ML estimates (not simulated directly):

(101) tetragonal K<sub>3</sub>Pa(O<sub>2</sub>)<sub>4</sub> surface [I-42m, no. 121] by ML-r2SCAN → ionization energy 3.87 eV
RbCu5S3 [Pmma] by ML-r2SCAN → estimated band gap 0.32 eV
stack with a mixed oxide of technetium (75%) and tantalum (25%) between amorphous SiO<sub>2</sub> and amorphous HfO<sub>2</sub> by ML-r2SCAN (remark: a learned potential made the glass; this method failed a lab check; the HfO2 is largely crystalline) → V<sub>th</sub> shift -0.197 V
Si0.5625Ge0.34375Sn0.09375/Si on Si(001) by ML-HSE06 + spin-orbit coupling (remark: this method failed a lab check) → conduction-band edge of the second layer above that of the first layer -0.09 eV
monoclinic Hf<sub>21</sub>Zr<sub>16</sub>Al<sub>3</sub>Rh<sub>24</sub> [Pc, no. 7] by ML-r2SCAN → estimated band gap 0.00 eV
YH2 on Si(111) by ML-r2SCAN → interfacial energy 0.27 J m⁻²
trigonal NiTe<sub>2</sub>(0001) on a cubic Li<sub>3</sub>NbO<sub>4</sub>(100) substrate by ML-r2SCAN+rVV10 (remark: this method failed a lab check) → interface separation energy 0.35 J m⁻²
Sc5GaS4 [I4/m] by ML-r2SCAN → unscreened plasma frequency 3.91 eV